ML estimates for known or invented materials.

Calculations on Ba_i diffusion in Ga4La3Ba (No. 194) (path: the easiest) with ML-r²SCAN+rVV10 on a learned potential's paths yield a migration barrier of 0.33 eV.